Output of a DFT surrogate for possibly hypothetical materials (not calculations)

When Hf2Zn5CuAg2Mo2 (space group Fmmm) is calculated with ML-r2SCAN, the transport spin polarization P<sub>t</sub> is 1 %.

When tetragonal Ca<sub>5</sub>Ru<sub>2</sub>Sb (space group I4/mcm, no. 140) is calculated with ML-r2SCAN, the CIELAB lightness is 73.